Surrogate-model predictions

| Compound | Functional | Remark | Separation work [J/m²] |
|---|---|---|---|
| NdHg(110) on top of barium tungstate (001) | ML-predicted r²SCAN+rVV10 | this method failed a lab check: work of separation | 0.89 |
| Fd-3m Pd13Te3(111) on Fm-3m Au(111) | ML-predicted r²SCAN+rVV10 | - | 2.5 |
| TaNi$_2$(110) on top of titanium carbide (100) | ML-predicted r²SCAN+rVV10 | - | 3.31 |
| C2/m AlWO4(20-1) on F-43m NbFeSb(110) | ML-predicted r²SCAN+rVV10 | - | 1.05 |
| P-6m2 MoC(10-10) on Cmcm NbB(111) | ML-predicted r²SCAN+rVV10 | - | 5.08 |
| vanadium aluminum carbide (0001) on top of LaRh(010) | ML-predicted r²SCAN+rVV10 | - | 2.82 |
| bismuth ruthenate (110) on top of FeCo(110) | ML-predicted r²SCAN+rVV10 | - | 2.74 |
| Im-3m Ta(110) on Pm-3m HoHg(110) | ML-predicted r²SCAN+rVV10 | - | 3.03 |